A fitted model's guesses for possibly hypothetical materials (not simulated directly).

Mg1 Se5 Zn4 (P6_3mc, #186), (11-20) face
functional: ML-r2SCAN
ionization energy: 6.12 eV

La4 O12 Ti3 (R32, #155), (01-12) face
functional: ML-r2SCAN+U
ionization energy: 5.67 eV

Ag2 Al2 Au1 In4 Li3 O12 (P2_12_12_1, #19), (010) face
functional: ML-r2SCAN
ionization energy: 5.11 eV

Li5 P3 Ti1 (C2/c, #15), (010) face
functional: ML-r2SCAN
ionization energy: 4.17 eV